Approximate values: calculated results with some random noise added.

With approximate DFT-r2SCAN, the solute-vacancy binding energy (positive if they attract) for diffusion of iridium-site titanium via iridium vacancies in Ir (iridium) (No. 225, fcc) is about -0.18 eV.
We report the approximate DFT-r2SCAN solute-vacancy binding energy (positive if they attract) for Zn migration by the vacancy mechanism in W (Im-3m, bcc, on W's site, paired with a vacancy of W) as about 0.33 eV.
With the approximate DFT-r2SCAN functional, the solute-vacancy binding energy (positive if they attract) for diffusion of ruthenium-site palladium via ruthenium vacancies in Ru (elemental ruthenium) (No. 194, hcp) works out to 0.34 eV.
If you need the solute-vacancy binding energy (positive if they attract) for diffusion of ruthenium-site aluminum via ruthenium vacancies in Ru (elemental ruthenium) (No. 194, hcp), approximate DFT-r2SCAN gives 0.3 eV.
The approximate DFT-r2SCAN number for the solute-vacancy binding energy (positive if they attract) of diffusion of ruthenium-site niobium via ruthenium vacancies in Ru (elemental ruthenium) (No. 194, hcp) is about 0.19 eV.
The solute-vacancy binding energy (positive if they attract) that approximate DFT-r2SCAN assigns to Ti migration by the vacancy mechanism in Au (Fm-3m, fcc, on Au's site, paired with a vacancy of Au) is 0.0 eV.
The approximate DFT-r2SCAN number for the solute-vacancy binding energy (positive if they attract) of diffusion of iridium-site molybdenum via iridium vacancies in Ir (iridium) (No. 225, fcc) is about -0.14 eV.
Going by approximate DFT-r2SCAN, the solute-vacancy binding energy (positive if they attract) for diffusion of gold-site tungsten via gold vacancies in Au (gold) (No. 225, fcc) should be 0.09 eV.
In approximate DFT-r2SCAN, the solute-vacancy binding energy (positive if they attract) associated with diffusion of aluminum-site palladium via aluminum vacancies in Al (aluminium) (No. 225, fcc) is about 0.08 eV.
With the approximate DFT-r2SCAN functional, the solute-vacancy binding energy (positive if they attract) for diffusion of titanium-site gold via titanium vacancies in Ti (titanium) (No. 194, hcp) works out to 0.15 eV.
The approximate DFT-r2SCAN value of the solute-vacancy binding energy (positive if they attract) for diffusion of molybdenum-site vanadium via molybdenum vacancies in Mo (molybdenum) (No. 229, bcc) is about -0.12 eV.
Checked the approximate DFT-r2SCAN solute-vacancy binding energy (positive if they attract) for Nb migration by the vacancy mechanism in Ta (Im-3m, bcc, on Ta's site, paired with a vacancy of Ta) and got 0.0 eV.
The approximate DFT-r2SCAN value of the solute-vacancy binding energy (positive if they attract) for diffusion of rhodium-site manganese via rhodium vacancies in Rh (elemental rhodium) (No. 225, fcc) is 0.0 eV.
We report the approximate DFT-r2SCAN solute-vacancy binding energy (positive if they attract) for diffusion of niobium-site tin via niobium vacancies in Nb (columbium) (No. 229, bcc) as about 0.47 eV.
Going by approximate DFT-r2SCAN, the solute-vacancy binding energy (positive if they attract) for diffusion of silver-site gold via silver vacancies in Ag (metallic silver) (No. 225, fcc) should be about 0.02 eV.
